## FeGaO3 in R-3c
ML-r²SCAN+U, with HSE06's ε∞ results
static permittivity: 19.8

## melt-quenched amorphous Na24Se76
ML-r²SCAN+rVV10 results
remark: a learned potential made the glass
Young's modulus: 16.8 GPa

## Li(100)/RuGa2(010)
ML-r²SCAN+rVV10 results
remark: this method failed a lab check
work of separation: 2.19 J/m²

## Ca5B3N6 in Im-3m, (321) slab
ML-RPBE results
adsorption energy of H by RPBE: -0.82 eV

## gamma-Sm, dilute solid solution of gallium
ML-DFT-r2SCAN results
heat of solution from its element: -0.86 eV

## Na(110)/Sm2O2S(0001), lattice match 2
ML-r²SCAN+rVV10 results
remark: this method failed a lab check
work of separation: 0.39 J/m²

## HoS(100)/cubic CsPbBr3(100) Schottky contact
ML-r²SCAN+rVV10 with HSE06 band edges results
remark: this method failed a lab check; 4f levels left out
electron barrier: -0.51 eV

## SrSnAl in Cm
ML-DFT-r2SCAN results
energy of formation: -0.50 eV/atom

## BaAcO(PO4) in P-1
ML-DFT-r2SCAN results
static permittivity: 12.2

## AsZnF5 in C2/c
ML-r²SCAN+U results
hole mass: 3.20 m_e

## Ag3Br4 in Cccm
ML-r²SCAN+rVV10 results
shear modulus: 7.5 GPa

## InP0.9375As0.0625/AlSb0.125As0.875 heterostructure, (001) orientation, at the in-plane lattice constant of InP
ML-HSE06 + spin-orbit coupling results
remark: this method failed a lab check
hole barrier from the first layer into the second: -0.17 eV

## CaMnSiS4 in Pmn2_1, (110) slab
ML-DFT-r2SCAN results
ionization energy: 5.52 eV

## In0.3125Ga0.6875As0.5625P0.4375/Al0.75In0.25Sb heterostructure, (001) orientation, at the in-plane lattice constant of In0.125Al0.875As
ML-HSE06 + spin-orbit coupling results
remark: this method failed a lab check
hole barrier from the first layer into the second: -0.96 eV

## Ti5Sn11 in P4mm, (114) slab
ML-RPBE results
adsorption energy of N by RPBE: -1.08 eV

## RaSnO3 in Pm-3m, potassium at the radium position
ML-r²SCAN with HSE06 band edges results
remark: further charges may be stable
transition level above valence band (0/-1): 0.42 eV

## LaSc2Ag in P4/mmm, (210) slab
ML-r²SCAN+rVV10 results
surface energy: 1.21 J/m2

## Na2Sr3Pt9Sb7 in P-6, (12-30) surface
ML-DFT-r2SCAN results
surface energy: 0.68 J/m2

## La2CuGd4O10 in P2_1/c
ML-DFT-r2SCAN results
remark: without LO-TO splitting
top optical phonon: 615 cm-1

## CdTi3N2 in P6_3/mmc, (0001) slab
ML-DFT-r2SCAN results
work function: 4.32 eV

## 4H-SiC(0001)–Cr3Si interface
ML-r²SCAN with HSE06 band edges results
remark: this method failed a lab check
electron barrier: 1.23 eV

## ClHf2(VO4)3 in R-3c, hafnium antisite on the chlorine site, under the most favorable growth conditions for the defect
ML-r²SCAN with HSE06 band edges results
remark: further charges may be stable
formation energy with Fermi level in mid gap: 1.93 eV

## Im-3m Nb(110) on Cmce Bi2TeO6(010)
ML-r²SCAN+rVV10 with HSE06 band edges results
remark: this method failed a lab check
electron barrier: 0.21 eV

## melt-quenched amorphous 71.8ZrO2-28.2Ta2O5 (mol%)
ML-DFT-r2SCAN results
remark: a learned potential made the glass
static dielectric constant: 21.7